1. orthorhombic Ba₂CdS₃ [Pnma, No. 62], T/K = 300: ML-r2SCAN+rVV10 frequency below which heat is carried (50%) 36.9 cm-1
2. rhombohedral Cu₃SbSe₃ [R3c, No. 161], T/K = 300: ML-r2SCAN meta-GGA frequency below which heat is carried (50%) 24.6 cm-1
3. orthorhombic Eu₅La₃O₁₂ [I2₁2₁2₁, No. 24], T/K = 300: ML-r2SCAN meta-GGA frequency below which heat is carried (50%) 43.5 cm-1
4. orthorhombic Ba₂OCl₂ [Ibam, No. 72], T/K = 300: ML-r2SCAN+rVV10 frequency below which heat is carried (50%) 37.2 cm-1
5. orthorhombic Cs₂LiY(BO₃)₂ [Pbcm, No. 57], T/K = 300: ML-r2SCAN meta-GGA frequency below which heat is carried (50%) 44.1 cm-1
6. orthorhombic Ga₄SnO₇ [Pmn2₁, No. 31], T/K = 300: ML-r2SCAN meta-GGA frequency below which heat is carried (50%) 38.6 cm-1
7. tetragonal In₂TeSe₄ [I4/m, No. 87], T/K = 300: ML-r2SCAN+rVV10 frequency below which heat is carried (50%) 31.4 cm-1
8. monoclinic LiIn₂Ga₅Bi₂Se₁₃ [C2/c, No. 15], T/K = 300: ML-r2SCAN+rVV10 frequency below which heat is carried (50%) 22.0 cm-1